Predictions of a model fitted to DFT for materials that may not exist (not calculations)

[ML-r2SCAN+U+rVV10] Ca₂N₂Sr [Pbcn, No. 60]: predicted band gap E_g = 1.75 eV
[an ML model of a learned potential] amorphous Mg54Ge34Al12 oxide: density = 3.35 g/cm^3
[ML-HSE06 with spin–orbit coupling] junction between In₀.₃₁₂₅Ga₀.₆₈₇₅As₀.₁₈₇₅Sb₀.₈₁₂₅ and InP₀.₁₈₇₅As₀.₈₁₂₅ grown on GaSb(001) (remark: this method failed a lab check): conduction band offset of the second layer with respect to the first layer = -0.49 eV
[ML-DFT-r2SCAN] As₂Mg₄O₉ [P1̄, No. 2]: CBM effective mass = 0.45 m0
[an ML model of the study of a defect (r2SCAN, against HSE06's band edges, with one trapped carrier's self-interaction removed)] Mg2SeS [R-3m], Li on Mg's site (remark: further charges may be stable): ΔE_f of the defect at midgap under optimal growth conditions for its formation = -0.34 eV
[ML-DFT-r2SCAN] Tl2Al2Sb2O7 [P63/m]: static dielectric constant = 11.4
[ML-r2SCAN with HSE06 band edges] Y₂C/SiGe(100) stack (remark: this method failed a lab check): Schottky barrier Φ_n = 0.32 eV
[ML-DFT (LDA)] Ca3AsIn [Cmcm]: modulus of elasticity in shear = 20.9 GPa
[ML-r2SCAN+rVV10] a-Ge-Ti-Mg-O (cation ratio Ge:Ti:Mg = 47:43:10) (remark: a learned potential made the glass): density = 3.93 g/cm^3
[ML-DFT-HSE06] BeS [F4̄3m, No. 216], (110) face, from the bulk band edges: IP = 7.08 eV
[ML-r2SCAN with hybrid band edges] a-Nd₂O₃/InGaAs₂ interface (remark: a learned potential made the glass; this method failed a lab check; 4f levels left out): ΔE_c (barrier for electrons) = 2.44 eV
[ML-DFT-r2SCAN] Cu₄Na₈O₃Pd₆ [R3̄, No. 148]: predicted band gap E_g = 0.00 eV
[ML-r2SCAN+rVV10] Sr6BiSb2P [P21/c], temperature: 300: isotope-pure κ_ph at room temperature, averaged over directions (BTE, r2SCAN) = 0.71 W/m-K
[ML-DFT-r2SCAN] DyGe₂Zr₂ [I4/mmm, No. 139]: bulk modulus K = 105 GPa
[ML-DFT-HSE06] Se₅Sr₃Zr [C2/c, No. 15]: clamped-ion dielectric permittivity ε(∞) = 5.93
[ML-r2SCAN with hybrid band edges] a-La₀.₈Al₀.₂O₁.₅/GaN interface (remark: a learned potential made the glass; this method failed a lab check): ΔE_c (barrier for electrons) = 1.89 eV
[ML-DFT-r2SCAN] a-Zr-Zn-In-O (cation ratio Zr:Zn:In = 43:40:17) (remark: a learned potential made the glass): static dielectric constant = 19.0
[ML-DFT-r2SCAN] F₆PdTa [I4/mmm, No. 139]: predicted band gap E_g = 0.78 eV
[ML-DFT-r2SCAN] Ga₂Hg₂S₅ [C2, No. 5]: predicted band gap E_g = 1.53 eV
[ML-DFT-HSE06] La₂O₁₀Ti₃V₂ [Cmce, No. 64]: predicted band gap E_g = 1.21 eV
[ML-r2SCAN+rVV10] KPbNpS4 [I4mm]: CBM effective mass = 9.2 m0
[ML-DFT-HSE06] ordered In₀.₅Ga₀.₅N [Pmc2₁, No. 26], interstitial N (Nᵢ) (remark: further charges may be stable): acceptor ionization energy (0/−) = 1.81 eV
[ML-r2SCAN+rVV10] CaS₄Sc₂ [Cmcm, No. 63], neutral Sc-site vacancy (VSc), Sc-rich chemical potentials: energy of formation = 8.40 eV
[ML-r2SCAN+rVV10 with HSE06 band edges] WSSe monolayer (S side down) on a VTe₂ electrode (remark: this method failed a lab check): Schottky barrier Φ_n = 0.84 eV
[ML-r2SCAN+rVV10] bilayer SbAsO3 (remark: this method failed a lab check): interfacial work of separation = 0.358 J/m^2
[ML-r2SCAN+rVV10] FSbSr₂ [Cmce, No. 64], (100) face, from the bulk band edges: IP = 2.87 eV
[ML-r2SCAN+rVV10 with HSE06 band edges] Au₃Bi₄Y₃ [I4̄3d, No. 220], Cr replacing Y (CrY), at the chemical potential limit most favorable to the defect (remark: further charges may be stable): defect formation energy E^f for a mid-gap Fermi level = 1.61 eV
[ML-r2SCAN with HSE06 band edges] PdGa₅/SiGe(100) stack (remark: this method failed a lab check): Schottky barrier Φ_n = 0.80 eV
[ML-DFT-r2SCAN] CaLaSmZn13Au [Im-3]: plasma energy = 3.87 eV
[ML-r2SCAN with HSE06 band edges] Cu₂HgSSe₃Si [Cm, No. 8], I replacing S (IS), at the chemical potential limit most favorable to the defect (remark: further charges may be stable): defect formation energy E^f for a mid-gap Fermi level = 1.20 eV
[ML-r2SCAN with HSE06 band edges] Cu₂RbS₄V [Ama2, No. 40], F replacing S (F(S)) (remark: further charges may be stable): trap level E_t − E_v (+/0) = 0.86 eV
[ML-DFT-r2SCAN] Zr4TaNi [P4/mmm], (102) surface: work function Φ = 3.95 eV